Surrogate-model predictions for materials that may not exist (not calculations)

[an ML model of the study of a defect (r²SCAN, against HSE06's band edges)] trigonal V₂In₄Fe₈CaO₂₄ (P-3m1), native O interstitial (Oᵢ) (remark: further charges may be stable): ΔHf of the defect at EF = E_VBM + Eg/2 in its most favorable growth limit = 2.36 eV
[ML-r²SCAN+rVV10 with HSE06 band edges] tetragonal HgMgGe₂N₄ (I-4), Ge vacancy defect (Vac_Ge), at the chemical potential limit most favorable to the defect (remark: further charges may be stable): defect formation enthalpy with the Fermi energy at midgap = 5.39 eV
[ML-r²SCAN with HSE06 band edges] Li4UO5 (I4/m), Sn on Li's site, in the growth that favours it most (remark: further charges may be stable): defect formation enthalpy with the Fermi energy at midgap = 0.92 eV
[ML-r²SCAN+rVV10 with HSE06 band edges] trigonal Ge₂Si₅As (P-3m1), Si vacancy defect (Vac_Si), at the chemical potential limit most favorable to the defect (remark: further charges may be stable): defect formation enthalpy with the Fermi energy at midgap = 2.16 eV
[ML-r²SCAN with HSE06 band edges] rhombohedral GaZnAsS (R3m), P at the S position (P_S), at the chemical potential limit most favorable to the defect (remark: further charges may be stable): defect formation enthalpy with the Fermi energy at midgap = -0.25 eV
[ML-r²SCAN with HSE06 band edges] tetragonal SnGa₂ZnAs₄ (I-42m), Sn on the Ga site (Sn_Ga), at the chemical potential limit most favorable to the defect (remark: further charges may be stable): defect formation enthalpy with the Fermi energy at midgap = 0.09 eV
[ML-r²SCAN with HSE06 band edges] tetragonal CdGeP₂ (I-42d), native P interstitial (Pᵢ), at the chemical potential limit most favorable to the defect (remark: further charges may be stable): defect formation enthalpy with the Fermi energy at midgap = 2.71 eV
[ML-r²SCAN with HSE06 band edges] MgB4 (Pnma), Be on B's site, in the growth that favours it most (remark: further charges may be stable): defect formation enthalpy with the Fermi energy at midgap = 0.59 eV
[ML-r²SCAN+rVV10 with HSE06 band edges] trigonal Ca₂SrP₂ (P-3m1), Sr on the Ca site (Sr_Ca), at the chemical potential limit most favorable to the defect (remark: further charges may be stable): defect formation enthalpy with the Fermi energy at midgap = 0.28 eV
[an ML model of the study of a defect (r²SCAN+rVV10, against HSE06's band edges)] monoclinic Sn₂Zn₂SbP₃ (C2), Br at an interstitial site (Brᵢ) (remark: further charges may be stable): ΔHf of the defect at EF = E_VBM + Eg/2 in its most favorable growth limit = 3.24 eV
[an ML model of the study of a defect (r²SCAN+rVV10, against HSE06's band edges)] cubic ordered In₀.₇₅Ga₀.₂₅As (P-43m), S at an interstitial site (Sᵢ) (remark: further charges may be stable): ΔHf of the defect at EF = E_VBM + Eg/2 in its most favorable growth limit = 2.00 eV
[ML-r²SCAN+rVV10 with HSE06 band edges] αII-VO₅P, N at the O position (N_O), at the chemical potential limit most favorable to the defect (remark: further charges may be stable): defect formation enthalpy with the Fermi energy at midgap = 3.78 eV
[ML-r²SCAN with HSE06 band edges] monoclinic BeAs₂ (C2/c), Ge at the As position (Ge_As), at the chemical potential limit most favorable to the defect (remark: further charges may be stable): defect formation enthalpy with the Fermi energy at midgap = 0.70 eV
[ML-r²SCAN with HSE06 band edges] orthorhombic ordered Ba₀.₂₅Sr₀.₇₅O (Cmmm), Ho at the Sr position (Ho_Sr), at the chemical potential limit most favorable to the defect (remark: further charges may be stable): defect formation enthalpy with the Fermi energy at midgap = -1.48 eV
[ML-r²SCAN with HSE06 band edges] andalusite (Al₂SiO₅), In at the O position (In_O), at the chemical potential limit most favorable to the defect (remark: further charges may be stable): defect formation enthalpy with the Fermi energy at midgap = 3.68 eV
[an ML model of the study of a defect (r²SCAN, against HSE06's band edges, with one trapped carrier's self-interaction removed)] monoclinic ordered Ga₀.₁₂₅Al₀.₈₇₅N (Cm), Cd at the Al position (Cd_Al) (remark: further charges may be stable): ΔHf of the defect at EF = E_VBM + Eg/2 in its most favorable growth limit = 2.82 eV
[ML-r²SCAN with HSE06 band edges] MgSe (P42/mbc), Mg vacancy, in the growth that favours it most (remark: further charges may be stable): defect formation enthalpy with the Fermi energy at midgap = 1.69 eV
[ML-r²SCAN+rVV10 with HSE06 band edges] monoclinic ScSbSe₃ (P2₁/m), Te at the Sb position (Te_Sb), at the chemical potential limit most favorable to the defect (remark: further charges may be stable): defect formation enthalpy with the Fermi energy at midgap = 0.56 eV
[ML-r²SCAN with HSE06 band edges] tetragonal UAg₂O₄ (I4/mmm), Nb at the U position (Nb_U), at the chemical potential limit most favorable to the defect (remark: further charges may be stable): defect formation enthalpy with the Fermi energy at midgap = 1.76 eV
[ML-r²SCAN with HSE06 band edges] t-HfO₂, N at the O position (N_O), at the chemical potential limit most favorable to the defect (remark: further charges may be stable): defect formation enthalpy with the Fermi energy at midgap = 1.02 eV
[ML-r²SCAN+rVV10 with HSE06 band edges] cubic Al₂₇AsP₂₆ (F-43m), La at the As position (La_As), at the chemical potential limit most favorable to the defect (remark: further charges may be stable): defect formation enthalpy with the Fermi energy at midgap = 3.69 eV
[ML-r²SCAN with HSE06 band edges] tetragonal BeLiP (P4/nmm), Ti at the P position (Ti_P), at the chemical potential limit most favorable to the defect (remark: further charges may be stable): defect formation enthalpy with the Fermi energy at midgap = 2.68 eV
[ML-r²SCAN+rVV10 with HSE06 band edges] RbDyS2 (R-3m), Y on Dy's site, in the growth that favours it most (remark: further charges may be stable): defect formation enthalpy with the Fermi energy at midgap = -0.07 eV
[ML-r²SCAN+rVV10 with HSE06 band edges] tetragonal ordered Mg₀.₂₅Cd₀.₇₅Te (I-42m), Mg on the Cd site (Mg_Cd), at the chemical potential limit most favorable to the defect (remark: further charges may be stable): defect formation enthalpy with the Fermi energy at midgap = 0.01 eV
[an ML model of the study of a defect (r²SCAN+rVV10, against HSE06's band edges)] cubic InAs (F-43m), Ni at the In position (Ni_In) (remark: further charges may be stable): ΔHf of the defect at EF = E_VBM + Eg/2 in its most favorable growth limit = 1.67 eV
[an ML model of the study of a defect (r²SCAN+rVV10, against HSE06's band edges)] orthorhombic InY₂Cl₇ (Pnma), F at the Cl position (F_Cl) (remark: further charges may be stable): ΔHf of the defect at EF = E_VBM + Eg/2 in its most favorable growth limit = 0.72 eV
[ML-r²SCAN+rVV10 with HSE06 band edges] Mg2ZnTe3 (Cc), Zn vacancy, in the growth that favours it most (remark: further charges may be stable): defect formation enthalpy with the Fermi energy at midgap = 1.01 eV
[ML-r²SCAN with HSE06 band edges] monoclinic Ba₂GeSe₃ (Cc), Ge on the Ba site (Ge_Ba), at the chemical potential limit most favorable to the defect (remark: further charges may be stable): defect formation enthalpy with the Fermi energy at midgap = 0.65 eV
[an ML model of the study of a defect (r²SCAN+rVV10, against HSE06's band edges)] orthorhombic Ag₂GeTeS₂ (Imm2), P at the S position (P_S) (remark: further charges may be stable): ΔHf of the defect at EF = E_VBM + Eg/2 in its most favorable growth limit = 0.96 eV
[ML-r²SCAN+rVV10 with HSE06 band edges] hexagonal GaP (P6₃mc), Ge at the P position (Ge_P), at the chemical potential limit most favorable to the defect (remark: further charges may be stable): defect formation enthalpy with the Fermi energy at midgap = 0.22 eV
[ML-r²SCAN with HSE06 band edges] NaPbB5O9 (P21/c), N on O's site, in the growth that favours it most (remark: further charges may be stable): defect formation enthalpy with the Fermi energy at midgap = 1.62 eV
[ML-r²SCAN with HSE06 band edges] monoclinic Hf₃O₃N₂ (Cm), Zn at the Hf position (Zn_Hf), at the chemical potential limit most favorable to the defect (remark: further charges may be stable): defect formation enthalpy with the Fermi energy at midgap = 3.00 eV